These calculated values have been blurred a little, so none is exact

When the In_Hf-La_Hf pair in m-HfO2 is calculated with approximate HSE06 (remark: the host may rearrange around In_Hf–La_Hf(+1); a lower state of In_Hf–La_Hf(+1) may be missing; the host may rearrange around In_Hf–La_Hf(0)), the E(+1/0) − E_VBM is -0.42 eV.